Rough figures, taken from calculations and perturbed at random.

The value we adopt for the approximate HSE06 Eb for neutral defects (positive means attraction) of substitutional bismuth adjacent to substitutional bismuth in diamond cubic elemental silicon is about -0.09 eV.
The value we adopt for the approximate r2SCAN migration barrier in the (0 0 1) plane of diffusion of interstitial hydrogen in hexagonal boron nitride (q=+1) is 1.12 eV.
For C on N's site next to N on O's site in Si2N2O (Cmc21), the approximate HSE06 Eb for neutral defects (positive means attraction) is about -0.35 eV.
Approximate r2SCAN with HSE06 band edges | crystalline Rh3Pt/amorphous HfO2, interfacial oxygen 4.5 nm⁻² (remark: a learned potential made the glass; doubtful) | p-type SBH | about 1.9 eV
For migration of the P_As–Vac_As pair in ordered zincblende In0.5Ga0.5As (q=+1), the highest saddle-point energy for solute jumps at the approximate r2SCAN level of theory is about 2.6 eV.
According to approximate r2SCAN (VASP, relaxed), the dopant segregation energy referenced to the bulk for S for Ge in the film (site 2, with 3 Ti, 2 Ge and 1 Si as neighbours) at a contact of amorphous Ti0.50(Si,Ge)0.50 on Si0.5Ge0.5, sample 23 equals -2.06 eV.
The short answer is that the approximate r2SCAN (VASP, unrelaxed, k points: 4) ΦBn shift for sample 5 of the contact of amorphous Ti0.50Si0.50 on silicon with Si replaced by B at plane 4, site 2 (4 Si neighbours) is about 0.7 eV.
The predicted minimum segregation energy for H in Ir at 550 K, using approximate r2SCAN, is about -0.8 eV.
The band offset VBM(bottom layer) − VBM(top layer) that approximate r2SCAN+rVV10 with HSE06 band edges assigns to a bilayer with BiOCl on top of InSe (remark: this method failed a lab check: barrier for holes) is about 1.6 eV.
Method: approximate r2SCAN; property: transition level ε(3−/4−) measured from the VBM; structure: a nitrogen vacancy defect adjacent to oxygen replacing nitrogen in beta-trisilicon tetranitride (remark: the host may rearrange around O_N–v_N(-3); the host may rearrange around O_N–v_N(-4); O_N–v_N(-4) may not be converged); value: 4.23 eV.
